A fitted model's guesses for known or invented materials (not simulated directly)

When amorphous 59.3Al2O3–25.9B2O3–14.8SiO2 (mol%) is calculated with ML-r2SCAN (remark: a learned potential made the glass), the static dielectric constant is 6.7.

We ran ML-r2SCAN on amorphous 49Al2O3–43.3B2O3–7.7SiO2 (mol%) (remark: a learned potential made the glass) and found that its static dielectric constant is 5.9.

We ran ML-r2SCAN on amorphous La54Nb46 oxide (remark: a learned potential made the glass) and found that its static dielectric constant is 23.

We ran ML-r2SCAN on a-As13Ge27Se36Te24 (remark: a learned potential made the glass) and found that its static dielectric constant is 14.

We ran ML-r2SCAN on amorphous Cu59Mg22Zr19 oxide (remark: a learned potential made the glass) and found that its static dielectric constant is 15.

When amorphous Si76Mg24 oxynitride with 38% N is calculated with ML-r2SCAN (remark: a learned potential made the glass), the static dielectric constant is 7.3.

We ran ML-r2SCAN on amorphous 78.6ZnO–19.4GeO2–2Ga2O3 (mol%) (remark: a learned potential made the glass) and found that its static dielectric constant is 12.

When amorphous 89.5SiO2–10.5Y2O3 (mol%) is calculated with ML-r2SCAN (remark: a learned potential made the glass), the static dielectric constant is 5.9.